{"formula": "Sb", "sg": "R-3m", "case": "dilute Ag solute", "xc": "ML-r²SCAN+rVV10", "solution energy relative to the elemental solute [eV]": 0.87}
{"formula": "elemental bismuth (Bi)", "sg": "C2/m", "case": "tin dissolved at low concentration", "xc": "ML-r²SCAN+rVV10", "solution energy relative to the elemental solute [eV]": 0.20}